Surrogate-model predictions

Calculations on Cmcm YSi(111) on I41/amd Sn(101) with ML-r2SCAN+rVV10 yield a work of separation of 1.5 J/m². With ML-r2SCAN+rVV10, we obtain for the I4₁md NbAs(001)/Pm3̄m Fe₄N(100) interface a work of separation of 4.6 J/m². With ML-r2SCAN+rVV10, we obtain for the Fm3̄m Co(100)/Fm3̄m Rb₂PbCl₆(100) interface (remark: this method failed a lab check: work of separation) a work of separation of 0.5 J/m². Calculations on the Imm2 Cu₂SnTe₃(101)/P6₃/mmc Pt₂Si₃(0001) interface with ML-r2SCAN+rVV10 yield a work of separation of 1.5 J/m². With ML-r2SCAN+rVV10, we obtain for the P6₃/mmc NiSb(0001)/Cmcm Ta₃N₅(001) interface (remark: this method failed a lab check: work of separation) a work of separation of 2.5 J/m². Calculations on the P6/mmm YCu₅(0001)/Fm3̄m GeTe(111) interface with ML-r2SCAN+rVV10 (remark: this method failed a lab check: work of separation) yield a work of separation of 1.8 J/m². Calculations on the Pm3̄m VIr₃(100)/Fm3̄m CaO(100) interface with ML-r2SCAN+rVV10 (remark: this method failed a lab check: work of separation) yield a work of separation of 1.4 J/m². Calculations on the Fm3̄m HoTe(100)/R3̄m RbTbSe₂(0001) interface with ML-r2SCAN+rVV10 (remark: this method failed a lab check: work of separation) yield a work of separation of 0.2 J/m². With ML-r2SCAN+rVV10, we obtain for the Pm3̄m HoRh(110)/P2₁2₁2₁ BaSiO₃(001) interface (remark: this method failed a lab check: work of separation) a work of separation of 1.3 J/m². With ML-r2SCAN+rVV10, we obtain for the Pnma NiGe(011)/P3̄m1 Cs₂PtC₂(112̄0) interface (remark: this method failed a lab check: work of separation) a work of separation of 1.1 J/m². With ML-r2SCAN+rVV10, we obtain for the Fm3̄m NbN(100)/Cmcm CaPtO₃(011) interface (remark: this method failed a lab check: work of separation) a work of separation of 3 J/m². Calculations on W(110)/PtCoO₂(011̄2) with ML-r2SCAN+rVV10 (remark: this method has passed no lab check, and failed one on pairs that react) yield a work of separation of 4 J/m². With ML-r2SCAN+rVV10, we obtain for Pm-3m VTc(110) on P63/mmc Co(10-10) a work of separation of 5.1 J/m². With ML-r2SCAN+rVV10, we obtain for Ca(001)/MoN-terminated MoN(112̄0) (remark: this method has passed no lab check, and failed one on pairs that react) a work of separation of 2.1 J/m². Calculations on P63/mmc Hf2S(0001) on P-3m1 Mg3Sb2(0001) with ML-r2SCAN+rVV10 (remark: this method failed a lab check: work of separation) yield a work of separation of 2.2 J/m². With ML-r2SCAN+rVV10, we obtain for the I4/mmm WSi₂(001)/I4̄2d SiO₂(100) interface (remark: this method failed a lab check: work of separation) a work of separation of 2.3 J/m². Calculations on the Fm3̄m Cu(110)/Pm3̄n Nb₃Sn(110) interface with ML-r2SCAN+rVV10 yield a work of separation of 4 J/m². With ML-r2SCAN+rVV10, we obtain for the P3̄m1 PdTe₂(0001)/Fm3̄m Rb₂TeCl₆(111) interface (remark: this method failed a lab check: work of separation) a work of separation of 0.2 J/m². Calculations on the Fm3̄m LuS(100)/Pm3̄m TiRu(110) interface with ML-r2SCAN+rVV10 yield a work of separation of 2.4 J/m². With ML-r2SCAN+rVV10, we obtain for the P3̄m1 Tm₂O₂S(0001)/P3̄m1 CaMg₂N₂(0001) interface a work of separation of 1.9 J/m². With ML-r2SCAN+rVV10, we obtain for the Pnma FeB(001)/P6/mmm SrAg₅(101̄0) interface a work of separation of 2.1 J/m². Calculations on the Fd3̄m HfMo₂(111)/R3m Sb₂TeSe₂(0001) interface with ML-r2SCAN+rVV10 (remark: this method failed a lab check: work of separation) yield a work of separation of 3.1 J/m². Calculations on the Pm3̄m TiTc(100)/P4₂/mnm V₈N(100) interface with ML-r2SCAN+rVV10 yield a work of separation of 5.9 J/m². Calculations on the P3̄m1 SiTe₂(0001)/Pm3̄m NdCd(100) interface with ML-r2SCAN+rVV10 yield a work of separation of 2.5 J/m². Calculations on the P2₁3 OsSi(100)/Fd3̄m Si(111) interface with ML-r2SCAN+rVV10 yield a work of separation of 3.7 J/m². With ML-r2SCAN+rVV10, we obtain for the Fm3̄m AcH₂(110)/Im3̄m Cr(110) interface a work of separation of 1.8 J/m². With ML-r2SCAN+rVV10, we obtain for the Cmcm HfTe₅(010)/R3̄m RbHoS₂(0001) interface (remark: this method failed a lab check: work of separation) a work of separation of 0.3 J/m². Calculations on the Fm3̄m Co(110)/P4/mbm V₃B₂(201) interface with ML-r2SCAN+rVV10 yield a work of separation of 4.7 J/m². Calculations on the P6₃/m Nb₃Te₄(101̄0)/P4̄2₁c Pd₄S(100) interface with ML-r2SCAN+rVV10 yield a work of separation of 2.2 J/m². With ML-r2SCAN+rVV10, we obtain for Fm-3m Cu(111) on P63/mmc Zr(10-11) a work of separation of 3.6 J/m². With ML-r2SCAN+rVV10, we obtain for Pmmn Cu3Sn(100) on R-3 SbI3(10-11) (remark: this method failed a lab check: work of separation) a work of separation of 0.7 J/m². Calculations on the Pm3̄n Mo₃Ga(110)/P6₃/mmc Cr₂AlC(0001) interface with ML-r2SCAN+rVV10 yield a work of separation of 5.1 J/m².